Neither calculated nor measured, every value below is a machine-learned model's estimate of what the named method would find. Some random noise has been added.

The predicted segregation energy for one Bi atom in place of a host Si atom in the interfacial region of TiGa3/Si(001) (remark: an idealized interface), using ML-predicted r2SCAN, is -0.9 eV.
In ML-predicted r2SCAN, the segregation energy per dopant atom associated with PdIn on Ge(001) with Be occupying one Ge site at the interface (remark: an idealized interface) is about -0.9 eV.
Going by ML-predicted r2SCAN, the bulk-to-interface transfer energy (dopant energy at the best interface site minus that in the semiconductor) for interstitial Ru in the interfacial region of W (bcc)/SiGe(001) (remark: an idealized interface) should be -2.52 eV.
The ML-predicted r2SCAN result for the interfacial segregation energy (energy at the preferred interface site, taking the semiconductor interior as zero) of interstitial B at the boundary between Si(001) and a film of Ti2Pd3 (relaxed from COD 1522188) (remark: an idealized interface) is about -3.9 eV.
For the TaNi2 (relaxed from COD 1522278)/Ge(111) heterointerface hosting one Ga atom in place of a host Ge atom (remark: an idealized interface), the ML-predicted r2SCAN dopant segregation energy is -0.54 eV.
The short answer is that the ML-predicted r2SCAN interfacial segregation energy (energy at the preferred interface site, taking the semiconductor interior as zero) for a single Ag interstitial at an interface site in the VGe2/Ge(110) stack (remark: an idealized interface) is about -2.4 eV.
